Within ML-r2SCAN meta-GGA, the (110) surface plane of SrPd2Si2 (#139) is found to have a specific surface energy of 1.01 J/m^2. Within ML-r2SCAN meta-GGA, the (11-23) surface plane of Nb3BeB5 (#155) is found to have a specific surface energy of 2.50 J/m^2. Within ML-r2SCAN meta-GGA, the (110) surface plane of GaCuMg (#129) is found to have a specific surface energy of 0.96 J/m^2. Within ML-r2SCAN+rVV10, the (001) surface plane of Cs2YH2 (#139) is found to have a specific surface energy of 0.11 J/m^2. The (011) surface plane of SrCu5Al7 (#44) was studied in ML-r2SCAN meta-GGA, where its specific surface energy equals 1.22 J/m^2. The (110) surface plane of Zr4RhC2 (#63) was studied in ML-r2SCAN meta-GGA, where its specific surface energy equals 2.14 J/m^2. The (010) surface of DyBiO4 (C2/c) was studied in ML-r2SCAN meta-GGA, where its specific surface energy equals 0.90 J/m^2. The (013) surface plane of BiLiTe2 (#62) was studied in ML-r2SCAN+rVV10, where its specific surface energy equals 0.32 J/m^2. Within ML-r2SCAN meta-GGA, the (100) surface plane of ordered In0.25Ga0.75P (#121) is found to have a specific surface energy of 0.91 J/m^2. The (111) surface plane of MgNi5Al6 (#65) was studied in ML-r2SCAN meta-GGA, where its specific surface energy equals 1.60 J/m^2. Within ML-r2SCAN meta-GGA, the (010) surface plane of Cs2LiPO4 (#36) is found to have a specific surface energy of 0.19 J/m^2. The (013) surface plane of LiSbSe2 (#62) was studied in ML-r2SCAN+D4, where its specific surface energy equals 0.29 J/m^2.